At the ML-r²SCAN level, hexagonal Ca5InSbRh11 in P63/mmc, No. 194 shows a maximum ρλ over the transport axes of 31 ×10⁻¹⁶ Ω m².
At the ML-r2SCAN+rVV10 level, monoclinic Sn3SbAs in C2/c, No. 15 shows a maximum ρλ over the transport axes of 37 ×10⁻¹⁶ Ω m².
According to ML-r²SCAN, rhombohedral LaSc2Au2Si2 in R-3m, No. 166 has a maximum ρλ over the transport axes of 32 ×10⁻¹⁶ Ω m².
According to ML-r²SCAN, trigonal Fe2P6Pd in P3121, No. 152 has a maximum ρλ over the transport axes of 129 ×10⁻¹⁶ Ω m².
At the ML-r²SCAN level, tetragonal ScAuP2 in P4/nmm, No. 129 shows a maximum ρλ over the transport axes of 62 ×10⁻¹⁶ Ω m².
At the ML-r2SCAN+rVV10 level, tetragonal Au5Pt3 in I4/mcm, No. 140 shows a maximum ρλ over the transport axes of 12 ×10⁻¹⁶ Ω m².
According to ML-r²SCAN, Ti2MnSi2 in P4/mbm has a maximum ρλ over the transport axes of 20 ×10⁻¹⁶ Ω m².
At the ML-r²SCAN level, Zr6CrMg in Fmmm shows a maximum ρλ over the transport axes of 28 ×10⁻¹⁶ Ω m².
At the ML-r²SCAN level, hexagonal BaIn4Sn in P6/mmm, No. 191 shows a maximum ρλ over the transport axes of 27 ×10⁻¹⁶ Ω m².
According to ML-r²SCAN, orthorhombic EuIn2Ga3 in Cmcm, No. 63 has a maximum ρλ over the transport axes of 28 ×10⁻¹⁶ Ω m².
At the ML-r²SCAN level, orthorhombic Ba2Au5Ga4 in Fmmm, No. 69 shows a maximum ρλ over the transport axes of 25 ×10⁻¹⁶ Ω m².
At the ML-r²SCAN level, V3Co9Pd20 in P2/m shows a maximum ρλ over the transport axes of 25 ×10⁻¹⁶ Ω m².
At the ML-r²SCAN level, NiAgAu2 in P4/mmm shows a maximum ρλ over the transport axes of 14 ×10⁻¹⁶ Ω m².
According to ML-r²SCAN, monoclinic Hf6Ni2P in C2/m, No. 12 has a maximum ρλ over the transport axes of 28 ×10⁻¹⁶ Ω m².
According to ML-r²SCAN, tetragonal Ca2AuTi7 in P4mm, No. 99 has a maximum ρλ over the transport axes of 64 ×10⁻¹⁶ Ω m².
According to ML-r²SCAN, monoclinic V2Pt4Mg3 in C2/c, No. 15 has a maximum ρλ over the transport axes of 39 ×10⁻¹⁶ Ω m².
According to ML-r²SCAN, orthorhombic Sc3Sn in Cmcm, No. 63 has a maximum ρλ over the transport axes of 55 ×10⁻¹⁶ Ω m².
At the ML-r²SCAN level, orthorhombic Mg2Tl6Pb3Au4N in Cmcm, No. 63 shows a maximum ρλ over the transport axes of 37 ×10⁻¹⁶ Ω m².
According to ML-r²SCAN, orthorhombic Sc4IrMn2Ga in Pmmm, No. 47 has a maximum ρλ over the transport axes of 31 ×10⁻¹⁶ Ω m².
At the ML-r²SCAN level, tetragonal HfTi2N3 in I4/mmm, No. 139 shows a maximum ρλ over the transport axes of 11 ×10⁻¹⁶ Ω m².
According to ML-r²SCAN, monoclinic Y10Fe8Si3Ge3Sb2As6 in C2/m, No. 12 has a maximum ρλ over the transport axes of 99 ×10⁻¹⁶ Ω m².
At the ML-r2SCAN+rVV10 level, YAgBi2 in P4/nmm shows a maximum ρλ over the transport axes of 43 ×10⁻¹⁶ Ω m².
At the ML-r²SCAN level, tetragonal CaLaTi in P4/nmm, No. 129 shows a maximum ρλ over the transport axes of 49 ×10⁻¹⁶ Ω m².
According to ML-r²SCAN, monoclinic BaMg3Si in P21/m, No. 11 has a maximum ρλ over the transport axes of 57 ×10⁻¹⁶ Ω m².